Formula, Symmetry, Method, Remark, Result
Ti2BO(10-12) surface, #164, ML-r2SCAN, -, vacuum work function 3.26 eV
Y5PdAu4, #123, ML-r2SCAN, -, elastic shear modulus 33.9 GPa
amorphous As48Ge3Se44S5, -, ML-r2SCAN with HSE06's shift, a learned potential made the glass; this method failed a lab check, estimated Tauc band gap 1.46 eV
Rb2Se2S, #14, ML-r2SCAN, -, compression modulus 15.8 GPa
Sb(0001) on Sr-ended SrHfO3(010) (orthorhombic perovskite structure), -, ML-r2SCAN+rVV10 with HSE06 band edges, -, n-type Schottky barrier 3.81 eV
tantalum diselenide/ML platinum disulfide contact, -, ML-r2SCAN+rVV10, -, Wad (unrelaxed) 0.30 J/m2
"titanium diselenide (0001) [P-3m1] on top of copper gallium sulfide (110) [I-42d], coincidence cell 2", -, ML-r2SCAN+rVV10, this method failed a lab check, work per unit area to separate the interface into two free surfaces 0.25 J/m2
lanthanum hafnate (110) [Fd-3m] on top of diyttrium carbide (0001) [R-3m], -, ML-r2SCAN+rVV10, this method failed a lab check, work per unit area to separate the interface into two free surfaces 1.38 J/m2